Compound, Space group, Case, Functional, Remark, Result
Cs2UO2(V2O7), No. 59, "cesium self-interstitial, in the growth limit that most favours this defect", ML-r2SCAN with HSE06 band edges, further charges may be stable, defect formation energy at mid-gap 0.25 eV
Zn4SeO3, No. 215, antisite selenium on the zinc sublattice, ML-DD-RSH-CAM, further charges may be stable, trap level Et − Ev (0/1−) 2.49 eV
iron iodide (FeI3), No. 14, -, ML-r2SCAN+rVV10, without LO-TO splitting, highest phonon wavenumber at q = 0 (without LO–TO splitting) 234 cm^-1
NaSbO3, Pnma, -, ML-r2SCAN, without LO-TO splitting, highest phonon wavenumber at q = 0 (without LO–TO splitting) 811 cm^-1
Pm-3m YZn(100) on P63/mmc MoTe2(0001), -, -, ML-r2SCAN+rVV10, this method failed a lab check, interfacial work of separation 1.29 J/m^2
Ba6AgSe2, P-31m, -, ML-r2SCAN, -, estimated band gap Eg 0.00 eV
"NaSbO3/Ba0.5Sr0.5TiO3 heterojunction, (001) orientation, at the in-plane lattice constant of K0.5Ag0.5Ta0.5Nb0.5O3", -, -, an ML model of a dielectric-dependent hybrid + SOC, this method failed a lab check, barrier height for holes going from NaSbO3 to Ba0.5Sr0.5TiO3 -0.93 eV
bismuth scandium nitride (BiSc4N3), No. 194, -, ML-r2SCAN, -, intraband plasma frequency 4.47 eV
GaCr2VO6, R3, (01-12) surface, ML-r2SCAN+U, -, γ_surf 1.56 J/m^2
amorphous Hf45Si45Zr10 oxynitride with 17% N, -, -, ML-r2SCAN+rVV10, a learned potential made the glass, modulus of elasticity 121 GPa
La3Mg3Cu2Ni6Au33, Cm, -, ML-r2SCAN, -, ΔEf -0.29 eV per atom
S14H24(001), No. 12, -, ML-r2SCAN+rVV10, -, valence band maximum below the vacuum level 5.78 eV
SnB2S4, No. 66, -, ML-r2SCAN, -, electron band mass 0.64 m0
CaNiIrGe2, I-4m2, -, ML-r2SCAN, -, modulus of rigidity (G) 55 GPa
aluminum indium nickel oxide (Al5InNiO10), No. 1, -, ML-r2SCAN+U, without LO-TO splitting, highest phonon wavenumber at q = 0 (without LO–TO splitting) 800 cm^-1
Li3TiSb4N2O19, No. 2, -, ML-HSE06, -, estimated band gap Eg 2.82 eV